Estimated by a model fitted to DFT

Pt2Si(112) (I4/mmm)/TaN(10-11) (P-62m) | estimated r2SCAN+rVV10 | work of separation: 2.8 J/m²
HfH2(112) (I4/mmm)/Ta2O5(100) (C2/c) | estimated r2SCAN+rVV10 (remark: this method failed a lab check: work of separation) | work of separation: 2 J/m²
NiSi2(111) (Fm-3m)/Cu3Al(001) (Pmmn) | estimated r2SCAN+rVV10 | work of separation: 2.5 J/m²
RuB2(001) (Pmmn)/LaFeO3(110) (Pnma) | estimated r2SCAN+rVV10 (remark: this method failed a lab check: work of separation) | work of separation: 2 J/m²
SiTe2(0001) (P-3m1)/Pt2Si(100) (I4/mmm) | estimated r2SCAN+rVV10 | work of separation: 1 J/m²
Ti4O5(101) (I4/m)/La(0001) (P63/mmc) | estimated r2SCAN+rVV10 | work of separation: 2.5 J/m²
V2C(010) (Pbcn)/Ti3InN(111) (Pm-3m) | estimated r2SCAN+rVV10 | work of separation: 4.4 J/m²
MgCu2(100) (Fd-3m)/HfS3(001) (P21/m) | estimated r2SCAN+rVV10 (remark: this method failed a lab check: work of separation) | work of separation: 1.2 J/m²